Compound; Symmetry; Method; Result
CsSiBO4; Pna2_1; ML-HSE06, on the structure from r²SCAN+rVV10; high-frequency dielectric constant (HSE06) 2.63
NaLiSiF6; Cc; ML-r²SCAN; high-frequency dielectric constant ε∞ (r2SCAN) 1.86
LiAc3GeTe3; I4132; ML-r²SCAN; high-frequency dielectric constant ε∞ (r2SCAN) 10.6
Sr2YWO6; P21/c; ML-PBEsol+U; optical permittivity ε_opt 4.79
t-BaSnF4; -; ML-r²SCAN; high-frequency dielectric constant ε∞ (r2SCAN) 3.02
ZrSi2N4; P31; ML-r²SCAN; high-frequency dielectric constant ε∞ (r2SCAN) 5.67
In3As2P; I-4m2; ML-r²SCAN; high-frequency dielectric constant ε∞ (r2SCAN) 11.7
MnZrO3; Cmcm; ML-HSE06; optical permittivity ε_opt 4.28